Throughout this document, values are a machine-learned model's estimates of what the named functional would produce, not calculations or measurements. Some random noise has been added.

[surrogate HSE06] The interstitial-to-cluster binding energy for Au at an interstitial site added to a dopant-vacancy complex of composition Zn2V in germanium (remark: all defects neutral) is 4.14 eV.
Density functional theory with surrogate HSE06 puts the attachment energy (one extra neutral interstitial joining a neutral cluster, positive if bound) for Ge (Fd-3m) containing an interstitial S atom attached to the Se3V complex at 2.09 eV.
For the association energy (energy released on pairing, with all species neutral) for one O atom in place of a host Ge atom directly beside a single Zn interstitial in SiGe (F-43m), the surrogate HSE06 value is about 2.79 eV.
Using surrogate HSE06, we find that the total vacancy-dopant binding energy for a cluster of one S and three Te substituted next to a vacancy in Si (Fd-3m) (remark: all defects neutral) is 10.8 eV.
Modelling an extra Zr atom between lattice sites trapped by a dopant-vacancy complex of composition SnV in germanium with surrogate HSE06, one finds that the incremental binding energy (separate cluster and interstitial minus the combined complex, all neutral) is 2.5 eV.
We report the surrogate r2SCAN relaxed film-substrate work of separation for A-type sesquioxide-type La2O3(0001) coated with Sb(0001), with 2.29 ML of S at the boundary (remark: not checked against measurements) as 0.0 J/m2.
With surrogate r2SCAN, the segregation energy (minimum dopant energy over interface sites minus its energy within the semiconductor) for interstitial Cr at an interface site in the YGa6 (relaxed from COD 1523759)/Ge(001) stack (remark: an idealized interface) is about -1.9 eV.
Property: work of adhesion (energy per area to part the interface into relaxed surfaces, leaving the impurity where the energy is lower); system: SrHfO3(001) (orthorhombic perovskite structure) coated with RuAl(110), with a sheet density of 1.4e15 C atoms per cm² at the boundary (remark: this method failed a lab check: a work of adhesion's change between two substrates); surrogate r2SCAN+rVV10 value: 1.43 J/m².
The surrogate r2SCAN functional places the interfacial segregation energy (energy at the preferred interface site, taking the semiconductor interior as zero) for W at an interstitial site at the junction of Rh2Ge and Si(001) (remark: an idealized interface) at -3.0 eV.
The surrogate r2SCAN prediction for the dopant segregation energy (best interface site relative to the semiconductor interior, negative if the interface is preferred) of one Na atom in an interstitial position at the Si(111) face beneath a layer of Mg (remark: an idealized interface) is -0.5 eV.
